Machine-learning estimates, not calculations

formula & space group & case & theory & remark & charge-state transition level (3-/4-) referenced to the VBM [eV] \\
\hline
monoclinic HfO2 & P21/c & titanium atom occupying a hafnium lattice site neighboring a lithium atom occupying a hafnium lattice site & surrogate HSE06 & shallow levels aren't counted & 4.62 \\